{"formula": "VPd2 on CdSe(10-10)", "xc": "ML-r²SCAN", "interfacial energy γ [J/m²]": 0.7}
{"formula": "triclinic Ag3Cu3P2S8", "sg": "P1", "xc": "ML-r²SCAN+rVV10", "conduction-band effective mass [m0]": 0.25}
{"formula": "Al12C3As8", "sg": "R3m", "xc": "ML-r²SCAN", "formation energy [eV per atom]": -0.4}
{"formula": "cubic germanium telluride", "sg": "Fm-3m", "xc": "ML-r²SCAN and r²SCAN+rVV10", "static k value": 204}
{"formula": "monoclinic P3O5", "sg": "P2/c", "xc": "ML-r²SCAN+U", "remark": "without LO-TO splitting", "highest-frequency Γ mode without LO–TO splitting [1/cm]": 1247}
{"formula": "monoclinic TaW2ReS8", "sg": "Cm", "case": "Mo substitutional on Re, in the growth that favours it most", "xc": "ML-r²SCAN+rVV10 with HSE06 band edges", "remark": "further charges may be stable", "energy of defect formation with the Fermi level at the gap centre [eV]": -0.1}
{"formula": "orthorhombic Cs2K4Pd3C6", "sg": "C2221", "xc": "ML-r²SCAN", "formation energy [eV per atom]": 0.0}
{"formula": "rhombohedral thallium(I) selenide", "sg": "R-3m", "xc": "ML-r²SCAN+rVV10", "ωp [eV]": 1.3}
{"formula": "tetragonal CH5B9I5Tl", "sg": "P4/nmm", "xc": "ML-HSE06", "ion-clamped dielectric constant": 3.8}
{"formula": "interface of Si0.5625Ge0.4375 with Si0.71875Ge0.28125 on Si0.90625Sn0.09375(110)", "xc": "ML-HSE06 + spin-orbit coupling", "remark": "this method failed a lab check", "barrier height for electrons going from the first layer to the second layer [eV]": -0.1}
{"formula": "monoclinic Ba5Ge2N6", "sg": "C2/c", "case": "K substitutional on Ba", "xc": "an ML model of the study of a defect (r²SCAN, against HSE06's band edges)", "remark": "further charges may be stable", "defect formation energy at mid-gap under the most favorable growth conditions [eV]": 1.1}
{"formula": "rhombohedral K10Y6OsBr6O16", "sg": "R-3", "xc": "ML-HSE06", "predicted energy gap [eV]": 2.4}
{"formula": "hexagonal indium monoselenide", "sg": "P63/mmc", "case": "S interstitial", "xc": "an ML model of the study of a defect (r²SCAN+rVV10, against HSE06's band edges)", "remark": "further charges may be stable", "defect formation energy at mid-gap under the most favorable growth conditions [eV]": 1.4}
{"formula": "ZrRh5", "sg": "F-43m", "case": "(111) surface", "xc": "an ML model of the study of adsorption in HSE06+D4 (starting from r²SCAN's structures)", "HSE06-D4 Ead of H [eV]": -1.1}
{"formula": "Sr4MgAs2PtAu", "sg": "P-6m2", "xc": "ML-r²SCAN", "predicted energy gap [eV]": 0.0}
{"formula": "LaB6(111) [Pm-3m] grown on ScF3(110) [Pm-3m]", "xc": "ML-r²SCAN+rVV10", "remark": "this method failed a lab check", "work of interfacial separation [J/m²]": 0.7}
{"formula": "monoclinic gallium oxide", "sg": "C2/m", "case": "H interstitial", "xc": "ML-r²SCAN with HSE06 band edges", "remark": "further charges may be stable", "(1+/0) level relative to the valence band maximum [eV]": 4.2}
{"formula": "ThSe(100) [Fm-3m]/ZnSe(110) [F-43m] contact", "xc": "ML-r²SCAN+rVV10 with HSE06 band edges", "remark": "this method failed a lab check", "n-type SBH [eV]": 0.5}
{"formula": "tetragonal MgFe2P2", "sg": "I4/mmm", "case": "(1 1 0) surface plane", "xc": "ML-r²SCAN", "surface energy γ [J/m²]": 1.2}
{"formula": "LaIn4B4", "sg": "P42/n", "case": "(130) surface", "xc": "ML-r²SCAN", "work function [eV]": 3.8}
{"formula": "rhombohedral BaRh3", "sg": "R-3m", "xc": "ML-r²SCAN", "ωp [eV]": 3.1}
{"formula": "orthorhombic Mg4HgS5", "sg": "Cmc21", "case": "(1 0 0) surface plane", "xc": "ML-r²SCAN+rVV10", "ionization potential (IP) [eV]": 6.6}
{"formula": "amorphous Sb40Se30S30", "xc": "ML-r²SCAN+rVV10", "remark": "a learned potential made the glass", "energy of formation [eV per atom]": -0.2}
{"formula": "K3OI(100) [Pm-3m]/HfS2(0001) [P-3m1] heterointerface", "xc": "ML-r²SCAN+rVV10 with HSE06 band edges", "barrier height for holes going from the film to the substrate [eV]": 0.9}
{"formula": "Ti3AlC2(0001) [P63/mmc] grown on BN(0001) [P63/mmc]", "xc": "ML-r²SCAN+rVV10", "remark": "this method failed a lab check", "work of interfacial separation [J/m²]": 1.1}
{"formula": "W(V) alloy at 450 K", "xc": "ML-r²SCAN", "grain boundary segregation free energy [eV]": -0.2}
{"formula": "orthorhombic Mg9In4Si2Sn6Au3", "sg": "Amm2", "xc": "ML-r²SCAN", "ωp [eV]": 4.3}
{"formula": "rhombohedral Mg2OsMn3", "sg": "R-3m", "case": "(0001) surface plane", "xc": "ML-r²SCAN", "work function [eV]": 3.3}
{"formula": "tetragonal Y2TiRu3", "sg": "P4mm", "case": "(1 1 2) surface plane", "xc": "ML-LDA", "surface energy γ [J/m²]": 2.0}
{"formula": "orthorhombic LaCuSi2", "sg": "Cmcm", "case": "neutral vacancy on the La sublattice, La-rich", "xc": "ML-PBEsol", "formation energy E_f [eV]": 4.5}
{"formula": "CdMg7Se8", "sg": "F-43m", "case": "(210) surface", "xc": "ML-RPBE", "RPBE adsorption energy of H [eV]": 1.4}
{"formula": "amorphous titanium niobium zirconium oxide (Nb/(Ti+Nb+Zr) = 0.33, Zr/(Ti+Nb+Zr) = 0.22)", "xc": "ML-r²SCAN", "remark": "a learned potential made the glass", "static dielectric constant ε0": 27}